At the ML-r2SCAN meta-GGA level, Ta2NiTe3 in R-3m shows a L* (CIELAB colour) of 69.7.
According to ML-r2SCAN meta-GGA, Ta3BCu in I4mm has a reflectivity at 450 nm of 48.9 %.